Machine-learning estimates for real and hypothetical materials (not first-principles results).

Formula  Space group  Method  Resistivity at 300 K [μΩ cm]
Pt5As2  C2/c  ML-DFT-PBEsol  55
Sc5GeO5  #12  ML-DFT-r2SCAN  39
CaZn2Al2Si2  #47  ML-DFT-PBEsol  15
CaZr6NiSnN3  C2/m  ML-DFT-r2SCAN  71
NaPb12  #139  ML-DFT-r2SCAN  78
MoPd7  #187  ML-DFT-r2SCAN  34
CaHf6Zn3C15  #89  ML-DFT-r2SCAN  48
ordered Ti0.75Zr0.25Tl  #194  ML-DFT-PBEsol  72
Be6V6NiB4Pd  #5  ML-DFT-r2SCAN  62
La2NBr  #166  ML-PBEsol with spin–orbit coupling  47
La2PtCuGe2  #187  ML-DFT-r2SCAN  57
MgLa  #123  ML-DFT-r2SCAN  54
Sc4InSe2  #63  ML-DFT-r2SCAN  93
Zr2Ga8B  #38  ML-DFT-r2SCAN  28
ScAg4Sn2IrRh  #123  ML-DFT-PBEsol  21
Y2Ni4CuB4  #12  ML-DFT-r2SCAN  53
ScNbB4  Cmm2  ML-DFT-r2SCAN  10
LaNiCu2  #63  ML-DFT-r2SCAN  31
Y2InBi2  #127  ML-DFT-r2SCAN  76
SrAg2Si2  #139  ML-PBEsol with spin–orbit coupling  11
Y3Ag4Ga4  #71  ML-DFT-r2SCAN  34
Sc4HfN5  #12  ML-DFT-r2SCAN  13
Y4Nb5Ge3N4  #193  ML-DFT-r2SCAN  93
TiFe2  #194  ML-DFT-PBEsol  44
In14BiIr21S15  #139  ML-DFT-r2SCAN  70
Sc2HfTaOs4  P4/mmm  ML-DFT-r2SCAN  3.5
Fe7In  #229  ML-DFT-PBEsol  15
TiMo2Te6  #12  ML-DFT-r2SCAN  148
Pd2Te  #62  ML-DFT-PBEsol  48
MgZr12Be3C14  #166  ML-DFT-r2SCAN  25
Sc2Cu  #139  ML-DFT-r2SCAN  39
BaLa8Co12Ir7  P3  ML-DFT-r2SCAN  152